Rough figures, taken from calculations and perturbed at random

At the approximate HSE06 level, the Al_Si substitutional defect next to the Al-on-Si substitution in 3C-SiC shows a ε(-1/-2) referenced to the valence band edge of 0.54 eV.